# Approximate values from a learned model for materials that may not exist

Compound & Space group & Functional & Predicted band gap [eV] \\
\hline
ScBe12Si & P-1 & ML-DFT (r2SCAN) & 0.00 \\